Compound	Space group	Method	Result
Cu4V2O9	P-3c1	ML-DFT (r2SCAN)	hydrostatic pressure coefficient of the energy gap -5 meV/GPa
trigonal calcium manganese tungsten oxide (CaMnWO6)	P312, No. 149	ML-r2SCAN+U	effective mass of conduction electrons within the a–b plane 3.5 m_0
La3Ag4P4O2	I4/mmm	ML-DFT (r2SCAN)	total DOS at the Fermi energy 0.216 per eV per atom
tetragonal copper scandium rhodium arsenide (Cu2ScRh4As3)	P-4m2, No. 115	ML-DFT (r2SCAN)	smallest principal plasma frequency 2.88 eV
NbAlPd4Pt2Au4	F-43m	ML-DFT (r2SCAN)	B/G 4.22
orthorhombic potassium manganese bromide (KMnBr3)	Pnma, No. 62	ML-r2SCAN+U+rVV10	spacing of the two lowest conduction bands in the spin channel of the CBM 0.02 eV
hexagonal scandium iridium boride (ScIrB)	P-6m2, No. 187	ML-DFT (r2SCAN)	interband imaginary permittivity ε″ at 3 eV 15.1
hexagonal Hf(10-10)/monoclinic CuAl(001) junction	-	ML-r2SCAN+rVV10	shortest distance across the interface 2.60 Å